{"compound": "LaCuCdP2", "space_group": "P3m1, No. 156", "system": "(11-20)-oriented surface, from the bulk band edges", "method": "ML-DFT-HSE06", "E_vac − E_VBM [eV]": 3.94}